Formula & Space group & System & Functional & Remark & Result \\
\hline
amorphous Ga$_2$Sn$_2$O$_7$ in contact with monolayer WSe$_2$ & - & - & ML-r²SCAN with hybrid band edges & a learned potential made the glass; this method failed a lab check & electron tunneling barrier -1.65 eV \\
Ba2CrVS6 & Cmc21 & Ba migration by the interstitial mechanism, charge: 2, path: the easiest & ML-r²SCAN on a learned potential's paths & - & migration energy 0.82 eV \\
monolayer SnSe2 on 1T-TaS2 & - & - & ML-r²SCAN+rVV10 with HSE06 band edges & this method failed a lab check & n-type Schottky barrier height 0.29 eV \\
La$_6$SbSi$_2$ & Immm, orthorhombic & (001) facet & ML-r²SCAN & - & specific surface energy 0.79 J/m^2 \\
MgGaAt5 & P21/m & - & ML-r²SCAN+rVV10 & - & effective hole mass 1.03 m₀ \\
junction between Al$_{0.3125}$Ga$_{0.6875}$As$_{0.3125}$P$_{0.6875}$ and InGaAs (In content 37.5%), coherently strained to (001)-oriented Al$_{0.9375}$Ga$_{0.0625}$P & - & - & ML-HSE06 + spin-orbit coupling & this method failed a lab check & VBM of the first layer relative to the second layer -0.80 eV \\
Mn$_2$O$_5$Y$_2$ & P$\bar{4}$m2, tetragonal & (112) facet, from the bulk band edges & ML-r²SCAN+U & - & valence band maximum below the vacuum level 4.10 eV \\
F$_3$Nb & I4/m, tetragonal & - & ML-r²SCAN & - & rigidity modulus 18.3 GPa \\
Cd$_7$Te$_{10}$Tl$_2$ & C2, monoclinic & - & ML-r²SCAN+rVV10 & - & electron band mass 0.104 m₀ \\
melt-quenched amorphous Si-Hf-O-N (cation ratio Si:Hf = 71:29, N/(N+O) = 0.4) & - & - & ML-r²SCAN & a learned potential made the glass & energy of formation (E$_{form}$) -2.17 eV per atom \\
BaSr7Rh16Se32 & Pnma & - & ML-r²SCAN+rVV10 & - & effective hole mass 2.86 m₀ \\
Au5Sn on AlP(110) & - & - & ML-r²SCAN & - & γ$_{int}$ 0.50 J/m^2 \\
Mg$_4$Pt$_5$Si$_5$ & Amm2, orthorhombic & - & ML-r²SCAN & - & Drude plasma energy ħΩ_p 4.04 eV \\
Ge$_2$Mg$_8$Rh & C2/m, monoclinic & - & ML-r²SCAN & - & heat of formation -0.24 eV per atom \\
Ir$_2$Pt$_4$Rh$_2$Si$_3$ & I4$_1$md, tetragonal & (001) facet & ML-r²SCAN & - & specific surface energy 1.96 J/m^2 \\
junction between LaScO$_3$ and LaSc$_{0.25}$In$_{0.75}$O$_3$, coherently strained to (001)-oriented BiScO$_3$ & - & - & an ML model of a dielectric-dependent hybrid + spin-orbit coupling & this method failed a lab check & VBM of the first layer relative to the second layer -0.15 eV \\
Al$_2$Ca$_3$Sb$_4$ & C2/c, monoclinic & - & ML-r²SCAN & without LO-TO splitting & highest optical phonon frequency at Γ 325 cm⁻¹ \\
monolayer WSSe (Se side down) on a Cu(100) electrode & - & - & ML-r²SCAN+rVV10 & - & W$_{ad}$ (unrelaxed) 0.83 J/m^2 \\
CuPd(110) in contact with Ti$_2$N(111) (anti-rutile structure) & - & - & ML-r²SCAN+rVV10 & this method failed a lab check & interfacial work of separation 3.32 J/m^2 \\
LiCr(CO3)2 & R-3 & (11-20) surface & ML-r²SCAN & - & valence band maximum below the vacuum level 6.79 eV \\
Y4AuO4(PO4)3 & P1 & - & ML-r²SCAN & - & estimated E$_{gap}$ 1.25 eV \\
monolayer GeSe on a ZrSiS electrode & - & - & ML-r²SCAN+rVV10 & - & W$_{ad}$ (unrelaxed) 0.36 J/m^2 \\
Au$_3$RbSb$_4$ & P4/mmm, tetragonal & (113) facet & ML-r²SCAN & - & specific surface energy 0.33 J/m^2 \\
YPtAsO6 & P312 & Mo on Pt's site & ML-HSE & further charges may be stable & (1+/0) charge transition level above the VBM 2.03 eV \\
B$_2$CaCdO$_{15}$P$_4$ & P1, triclinic & - & ML-HSE & - & estimated E$_{gap}$ 6.70 eV \\
Pd2Ge on 3C-SiC(001) & - & - & ML-r²SCAN & - & γ$_{int}$ 1.39 J/m^2 \\
amorphous Hf85Mg10Si5 oxide & - & - & ML-r²SCAN with HSE06's shift & a learned potential made the glass; this method failed a lab check & estimated Tauc-plot optical bandgap 5.57 eV \\
As$_{32}$Be$_{16}$Ge$_{16}$Ni & P2, monoclinic & - & ML-HSE & - & estimated E$_{gap}$ 0.88 eV \\
Na2TlSbCl6 & R3 & - & ML-r²SCAN+rVV10 & - & effective hole mass 1.84 m₀ \\
Pt(001) on TeO2(101) (paratellurite structure) & - & - & ML-r²SCAN+rVV10 with HSE06 band edges & - & n-type Schottky barrier height 2.09 eV \\
Au2SbAsS2 & P21 & - & ML-r²SCAN+rVV10 & - & rigidity modulus 13.1 GPa \\
amorphous Ga$_{0.7}$Ba$_{0.3}$O$_{1.35}$ in contact with 4H-SiC & - & - & ML-r²SCAN with hybrid band edges & a learned potential made the glass; this method failed a lab check & electron tunneling barrier -0.38 eV \\